Learned estimates of DFT results for real and hypothetical materials (not simulated directly).

Compound; Symmetry; Method; Incompressibility [GPa]
intermetallic Ba₂Au₇Bi; Im-3m; ML-r²SCAN; 72